formula & space group & case & functional & remark & (+/0) thermodynamic transition level above the valence band edge [eV] \\
\hline
B1 K1 Na2 O3 & Pmmn & F at the O position (FO) & ML-HSE06 & further charges may be stable & 4.1 \\
O5 Sr1 Ti2 & Pnma & La at the Sr position (LaSr) & ML-HSE06 & further charges may be stable & 4.2 \\
wurtzite-derived Mg2PN3 & - & N self-interstitial (N_i) & ML-HSE06 & further charges may be stable & 1.1 \\
Mg2HfO4 & Fddd & Cl on O's site & ML-r²SCAN+rVV10 with HSE06 band edges & further charges may be stable & 4.7 \\
KTa5O13 & Pbcm & W on Ta's site & ML-DD-RSH-CAM & further charges may be stable & 4.0 \\
Be2 O4 Zr1 & I4/mmm & Be self-interstitial (Be_i) & ML-r²SCAN with HSE06 band edges & further charges may be stable & 4.0 \\
Ca1 In1 Nb1 O5 & C2/c & Sn at the In position (SnIn) & ML-DD-RSH-CAM & further charges may be stable & 5.1 \\
Be4 Hg1 Se1 Te4 & R3m & missing Se atom (VSe) & ML-DD-RSH-CAM & further charges may be stable & 0.4 \\